# Learned estimates of DFT results for real and hypothetical materials

| crystal | symmetry | system | method | remark | result |
|---|---|---|---|---|---|
| ruthenium | P63/mmc | Hf in dilute solid solution | ML-r²SCAN | - | enthalpy of solution from the pure element -0.52 eV |
| CsScSe2 | R-3m | - | ML-r2SCAN+rVV10 | - | mh* 0.62 m₀ |
| P3121 GeO2(10-10) on F-43m AlSb(111)A, fit 2 | - | - | ML-r2SCAN+rVV10 | this method failed a lab check | interfacial work of separation 2.39 J/m² |
| Ag2LaTe3 | Cc | V_Ag⁰ center, Ag-rich | ML-r²SCAN | - | formation energy 0.67 eV |
| Ti(10-11)–single-layer ZrNCl interface | - | - | ML-r2SCAN+rVV10 with HSE06 band edges | this method failed a lab check | Schottky barrier height for electrons -0.27 eV |
| monolayer ZrS2 on Rh(111) | - | - | ML-r2SCAN+rVV10 | - | unrelaxed W_sep 1.92 J/m² |
| RbHf2Zr3As3O18 | P-1 | - | ML-r²SCAN | - | static εr 12.2 |
| YAu/F-terminated diamond(111) | - | - | ML-r²SCAN | - | interface energy -5.21 J/m² |
| TlLuTe2 | R-3m | (10-14) surface, from the bulk band edges | ML-HSE06 | - | ionization potential 3.99 eV |
| CaIrC2 | P41 | - | ML-r²SCAN | - | B0 144 GPa |
| largely disordered BeHf/a-HfSiO4 interface | - | - | ML-r²SCAN | a learned potential made the glass | rigid work of separation 3.33 J/m² |
| GaAs0.5625Sb0.4375/In0.1875Al0.8125P on GaAs(001) | - | - | ML-HSE06 + spin-orbit coupling | this method failed a lab check | valence band offset ΔEv (positive if lower in the second layer) 1.46 eV |
| Na14Li2Fe7Se15 | Aem2 | - | ML-r²SCAN | - | ΔEf -1.02 eV atom⁻¹ |
| cadmium arsenate | P21/c | Cl_O center, in the growth that favours it most | ML-r2SCAN with HSE06 band edges | further charges may be stable | defect formation energy at mid-gap 0.50 eV |
| F-43m InAs(111)A on R-3 MgHfO3(0001) | - | - | ML-r2SCAN+rVV10 | this method failed a lab check | interfacial work of separation 0.80 J/m² |
| Ni4C2S6O25 | P-3 | - | ML-r2SCAN+U | - | mh* 12.6 m₀ |
| Zr3W/a-HfO2 interface | - | - | ML-r²SCAN | a learned potential made the glass; this method failed a lab check | EWF 3.51 eV |
| ZnGeO3(0001) [R-3] covered by Mg(0001) [P63/mmc] | - | - | ML-r2SCAN+rVV10 | this method failed a lab check | interfacial work of separation 1.34 J/m² |
| Au5Zn5Ga2 | P-1 | - | ML-r²SCAN | - | estimated energy gap 0.00 eV |
| bismuth | R-3m | As in dilute solid solution | ML-r2SCAN+rVV10 | - | enthalpy of solution from the pure element 0.29 eV |
| SrTiN2(001) [P4/nmm]/Ca4Al6O13(100) [I-43m] | - | - | ML-r2SCAN+rVV10 with HSE06 band edges | - | valence band offset ΔEv (positive if lower in the substrate) 3.36 eV |
| Rb2AgO(BrO3) | Pmm2 | - | ML-r²SCAN | - | estimated energy gap 0.89 eV |
| Sr4V4S3O9F4 | Cm | - | ML-r²SCAN | - | B0 70 GPa |
| Mg0.52Si0.34Ta0.14OxNy glass (N/(N+O) = 0.23) | - | - | ML-r²SCAN | a learned potential made the glass | estimated energy gap including band tails 3.23 eV |